README: all listed values are machine-learned estimates of what the stated method would give and should not be cited as calculations or measurements. Some random noise has been added.

Evaluating the total neutral-cluster binding energy for a vacancy decorated with two Sb and two Be on adjacent substitutional sites in diamond cubic Si (Fd-3m) with estimated HSE gives about 6.66 eV.
Turning to gold at an interstitial site at the Ge(001) face beneath a layer of a-SiO2 (remark: an idealized interface; a learned potential made the glass), the estimated r²SCAN interfacial dopant segregation energy amounts to about -1.9 eV.
For Pd(111) on tugarinovite-type MoO2(100) with 9.7e14 atoms/cm² of fluorine trapped beneath the film (remark: not checked against measurements), the film-substrate work of separation (including relaxation, with the impurity remaining on the surface where it is more stable) expected from estimated r²SCAN is 0.49 J m-2.
Estimated binding energy for neutral defects (> 0 is attractive) for Bi on Hf's site next to interstitial Al in HfO2 (Pca21) (estimated HSE): 2.24 eV.
